Estimates from a network trained on simulations (not calculations):

According to an ML model of a learned potential, amorphous Ge51Y28La21 oxynitride with 19% N has a ρ_mass of 4.94 g/cc. At the ML-HSE06 level, monoclinic Sc6SeS5 (space group C2/m) shows an estimated bandgap of 0.00 eV. According to ML-r2SCAN+rVV10, Ti0.56Si0.25In0.19Ox glass (remark: a learned potential made the glass) has a modulus of elasticity of 100 GPa. At the ML model of a dielectric-dependent hybrid with spin–orbit coupling level, β-Al0.5In0.25Ga1.25O3/β-(AlxGa1−x)2O3 (x = 0.375) (substrate: β-Al0.5In0.5GaO3(001)) (remark: this method failed a lab check) shows a valence band offset ΔEv (positive if lower in β-Al0.75Ga1.25O3) of 0.10 eV. According to ML-HSE06 with spin–orbit coupling, In0.4375Al0.5625As/InAs0.125P0.875 on InP(001) (remark: this method failed a lab check) has a valence band offset ΔEv (positive if lower in InAs0.125P0.875) of 0.08 eV. At the ML-r2SCAN+rVV10 level, monolayer antimonene on Ta(111) shows a work of adhesion W_adh for rigid separation of 5.26 J m-2. According to ML-r2SCAN, orthorhombic ThAuSn2(130) (space group Cmcm) has an electron work function of 3.94 eV. According to ML-r2SCAN+rVV10, hexagonal Sb2Hf3O9(0001) (space group P63/m) has an ionization potential of 5.59 eV. According to ML-r2SCAN, orthorhombic ScRhCuAu (space group Pmmm) has a plasma energy ħω_p of 3.21 eV. According to ML-r2SCAN, quasi-harmonic to first order, orthorhombic ZnIn3SnP5 (space group C222) has a mean linear thermal expansion coefficient at 300 K from r2SCAN of 5.4 ×10⁻⁶ K⁻¹. At the ML-r2SCAN+rVV10 with HSE06 band edges level, a P-on-S substitution in orthorhombic AuAsS (space group Pca21) (Δμ at the growth limit of lowest defect ΔHf) (remark: further charges may be stable) shows a formation energy with the Fermi level at midgap of 0.72 eV. According to ML-r2SCAN, orthorhombic Y5ZrNi6 (space group Immm) has a plasma energy ħω_p of 4.66 eV.